Machine-learning estimates, not calculations

Calculations on a Ca(Si)-Si(i) pair in α-quartz SiO2 with ML-predicted HSE06 (remark: shallow levels aren't counted) yield a (0/−1) level relative to the valence band maximum of 5.34 eV.

With estimated HSE06, we obtain for B on Ge's site next to Mg on Ge's site in alpha-quartz GeO2 (space group P3121) (remark: shallow levels aren't counted) a (0/−1) level relative to the valence band maximum of 2.13 eV.

Calculations on a Na(Hf)-Si(Zr) pair in ordered Hf0.5Zr0.5O2 (space group #7) (chemically ordered alloy) with surrogate HSE06 (remark: shallow levels aren't counted) yield a (−1/−3) level relative to the valence band maximum of 1.77 eV.

Calculations on a B(Ti)-P(O) pair in rutile TiO2 (space group #136) with estimated HSE06 (remark: shallow levels aren't counted) yield a (+6/+4) level relative to the valence band maximum of 1.28 eV.

Calculations on a Mn(Al)-Al(i) pair in corundum (Al2O3) with ML-HSE06 (remark: shallow levels aren't counted) yield a (+3/+2) level relative to the valence band maximum of 1.67 eV.

Calculations on Pt on Si's site next to Si on C's site in 4H-SiC (space group P63mc) with surrogate HSE06 (remark: shallow levels aren't counted) yield a (+2/+1) level relative to the valence band maximum of 0.67 eV.

With surrogate HSE06, we obtain for a Mo(W)-Ni(i) pair in 2H-WSe2 (space group #194) (remark: shallow levels aren't counted) a (+1/0) level relative to the valence band maximum of 0.79 eV.

Calculations on a La(In)-Va(Zn) pair in indium gallium zinc oxide InGaZnO4 (space group #10) (chemically ordered alloy) with ML-predicted HSE06 (remark: shallow levels aren't counted) yield a (+1/−2) level relative to the valence band maximum of 1.23 eV.